# Neural-network predictions for possibly hypothetical materials

- Sn0.67In0.28W0.05O1.91 glass: ML-r2SCAN+rVV10 (remark: a learned potential made the glass) modulus of elasticity 118 GPa
- Si0.59La0.28Mg0.13O1.73 glass: ML-r2SCAN with HSE06's shift (remark: a learned potential made the glass; this method failed a lab check) predicted Tauc gap 6.54 eV
- amorphous Ti52Ta25La23 oxide: ML-r2SCAN with HSE06's shift (remark: a learned potential made the glass; this method failed a lab check) predicted Tauc gap 4.30 eV
- trigonal CaTiTeO6 [P312], N_{O} defect: ML-HSE06 (remark: further charges may be stable) (0/+) charge transition level above the VBM 1.37 eV
- tetragonal Zr2Nb2Ru [I4/mmm]: ML-r²SCAN G-modulus 56 GPa
- monoclinic HfBO3 [C2/c]: ML-r2SCAN+U (remark: without LO-TO splitting) highest phonon wavenumber at q = 0 (without LO–TO splitting) 1190 cm^-1
- Ba0.5Pb0.5HfO3/SrZr0.75Hf0.25O3 on LaScO3(001): an ML model of a dielectric-dependent hybrid + spin-orbit coupling (remark: this method failed a lab check) conduction band offset E_c(SrZr0.75Hf0.25O3) − E_c(Ba0.5Pb0.5HfO3) 0.94 eV
- SiBaOxNy glass (Si:Ba = 84:16, O:N = 57:43): ML-r2SCAN+rVV10 (remark: a learned potential made the glass) modulus of elasticity 104 GPa